A fitted model's guesses for materials that may not exist (not simulated directly)

formula & space group & system & theory & remark & result \\
\hline
Cs₄CuV₅O₁₅I & No. 75 & - & ML-r2SCAN and HSE06 & - & static k value 9.6 \\
largely disordered CrHf on amorphous HfSiO4 & - & - & ML-r2SCAN & a learned potential made the glass; this method failed a lab check & effective metal work function 3.85 eV \\
Ba₂Ti₄O₉F₂ & No. 12 & Nb substituting for Ti (Nb_{Ti}), in the growth that favours it most & ML-r2SCAN with HSE06 band edges & further charges may be stable & formation energy (EF = Eg/2) -0.84 eV \\
SrGe(BO3)2 & R-3 & - & ML-HSE06 & - & ε∞ 2.95 \\
amorphous aluminum hafnium tantalum oxide (Al₀.₃₉Hf₀.₃₁Ta₀.₃O₁.₉₅₅) & - & - & ML-r2SCAN & a learned potential made the glass & static dielectric constant ε0 14.6 \\
YGa6 on ZnSe(110) & - & - & ML-r2SCAN & - & interfacial energy σ -0.23 J m⁻² \\
ordered Hg₀.₄Cd₀.₆S & No. 44 & - & ML-r2SCANh & - & ε∞ 6.28 \\
lead metatantalate & No. 162 & - & ML-HSE06 with spin-orbit coupling where it matters, over all directions & - & me* 1.14 m_e \\
In(101) on a Sn-terminated CaSnO₃(010) substrate & - & - & ML-r2SCAN+rVV10 with HSE06 band edges & - & electron Schottky barrier 1.01 eV \\
SrSiO₂(OH)₂ & No. 9 & - & ML-r2SCAN & - & valence-band hole effective mass 7.1 m_e \\
KSc(SO₄)₂ & No. 12 & (111̄) surface & ML-r2SCAN+rVV10 & - & VBM depth below vacuum 7.59 eV \\
plumbous oxide & No. 129 & interstitial Li atom (Liᵢ) & ML-HSE06 & further charges may be stable & (+1/0) charge transition level above the VBM 1.93 eV \\